## CuSn(BO3)2 (space group P-1)
ML-DFT-r2SCAN results
formation energy per atom: -1.98 eV atom⁻¹

## NbI3Al (space group #12)
ML-r2SCAN+rVV10 results
κL (avg., isotopically pure, 300 K, r2SCAN-BTE): 2.51 W m⁻¹ K⁻¹

## SnO2-Al2O3-SiO2-Ga2O3 glass (23 mol% SiO2, 13.3 mol% Al2O3 and 7.9 mol% Ga2O3, balance SnO2)
ML-DFT-r2SCAN results
remark: a learned potential made the glass
static k value: 10.8

## AlxGa1−xAs (x = 0.1875)/In0.1875Al0.3125Ga0.5As interface, strained to GaP0.6875Sb0.3125 (001)
ML-HSE06+SOC results
remark: this method failed a lab check
valence band offset (Al0.1875Ga0.8125As relative to In0.1875Al0.3125Ga0.5As): -0.01 eV